Machine-learning estimates for materials that may not exist.

Task: estimate the ML model of a dielectric-dependent hybrid + SOC result for β-Ga<sub>2</sub>O<sub>3</sub>/β-AlGaO<sub>3</sub> (substrate: β-Al<sub>1.25</sub>In<sub>0.25</sub>Ga<sub>0.5</sub>O<sub>3</sub>(−201)) (remark: this method failed a lab check).
Answer: valence band step from β-AlGaO<sub>3</sub> to β-Ga<sub>2</sub>O<sub>3</sub> 0.20 eV

Q: What does ML-r²SCAN+rVV10 give for monoclinic Cs<sub>2</sub>Rb<sub>3</sub>TlCl<sub>6</sub> (space group C2/m, monoclinic)?
A: The predicted bandgap energy is 4.59 eV.

Task: estimate the ML-r²SCAN+U result for triclinic K<sub>4</sub>RbCaNi<sub>6</sub>O<sub>12</sub> (space group P1, triclinic).
Answer: incompressibility 53 GPa

Q: What does ML-r²SCAN with hybrid band edges give for Zr<sub>0.7</sub>Sc<sub>0.3</sub>O<sub>1.85</sub> on a GaN substrate (remark: a learned potential made the glass; this method failed a lab check)?
A: The conduction band discontinuity (Zr<sub>0.7</sub>Sc<sub>0.3</sub>O<sub>1.85</sub> relative to GaN) is 1.43 eV.

Q: What does ML-r²SCAN+U give for orthorhombic VSbO<sub>5</sub> (space group Fdd2, orthorhombic) (temperature: 300 K)?
A: The isotopically pure lattice thermal conductivity is 2.80 W/m-K.

Task: estimate the ML-r²SCAN+rVV10 result for non-crystalline germanium-silicon-arsenic-tellurium (7 at.% Ge, 38 at.% Si, 26 at.% As and 29 at.% Te) (remark: a learned potential made the glass).
Answer: formation energy per atom 0.06 eV per atom

Task: estimate the ML-r²SCAN result for non-crystalline Si<sub>29.2</sub>Al<sub>7.3</sub>O<sub>52.1</sub>N<sub>11.4</sub> (remark: a learned potential made the glass).
Answer: formation energy per atom -2.54 eV per atom

Task: estimate the ML-r²SCAN and r²SCAN+rVV10 result for Tl3TaS4 (space group I-43m).
Answer: static ε<sub>r</sub> 17.4

Q: What does ML-r²SCAN+rVV10 with HSE06 band edges give for MnAl(001) (P4/mmm)/InPS<sub>4</sub>(100) (I-4) (remark: this method failed a lab check)?
A: The Schottky barrier height for electrons is 1.79 eV.

Task: estimate the ML-r²SCAN+rVV10 result for non-crystalline hafnium-indium-tellurium (38 at.% Hf, 34 at.% In and 28 at.% Te) (remark: a learned potential made the glass).
Answer: modulus of elasticity 57 GPa

Task: estimate the ML-r²SCAN result for tetragonal Sr<sub>2</sub>YCu<sub>4</sub>Ge<sub>3</sub> (space group P-4m2, tetragonal).
Answer: formation energy per atom -0.41 eV per atom

Q: What does ML-r²SCAN+rVV10 give for the (111) orthorhombic CuTeCl surface (space group Ibca, orthorhombic)?
A: The surface energy γ is 0.30 J/m2.

Task: estimate the ML-r²SCAN+U result for orthorhombic C<sub>2</sub>H<sub>10</sub>CrN<sub>2</sub>O<sub>4</sub> (space group P2<sub>1</sub>2<sub>1</sub>2<sub>1</sub>, orthorhombic).
Answer: electron effective mass 20.1 mₑ

Q: What does ML-r²SCAN give for monoclinic LaScVAgO<sub>6</sub> (space group C2, monoclinic) (temperature: 300)?
A: The isotope-pure κ<sub>ph</sub> at T = 300 K, averaged over directions (BTE, r2SCAN) is 1.57 W/m-K.

Task: estimate the ML-r²SCAN result for a (001) slab of monoclinic Gd<sub>2</sub>O<sub>2</sub>(O<sub>2</sub>) (space group C2/m, monoclinic).
Answer: E<sub>vac</sub> − E<sub>VBM</sub> 5.63 eV

Q: What does ML-r²SCAN with hybrid band edges give for amorphous Sc0.8Zr0.2O1.24N0.31 on Si3Ge (remark: a learned potential made the glass; this method failed a lab check)?
A: The conduction band discontinuity (Sc<sub>0.8</sub>Zr<sub>0.2</sub>O<sub>1.24</sub>N<sub>0.31</sub> relative to Si<sub>3</sub>Ge) is 1.43 eV.